Neural-network predictions:

With ML-r2SCAN, we obtain for Mg2In4SeS7 [#8] an ion-clamped dielectric constant (r²SCAN) of 6.2.
Calculations on bilayer Hf3Se2 with ML-r²SCAN+rVV10 (remark: this method failed a lab check) yield a reversible work of separation per unit interface area of 0.50 J/m2.
Calculations on NaSrMg [#156] with ML-r2SCAN yield an incompressibility of 15 GPa.
With ML-r2SCAN, we obtain for a film of AuV on amorphous Al2O3 (remark: a learned potential made the glass; this method failed a lab check) an effective work function (EWF) of 4.4 eV.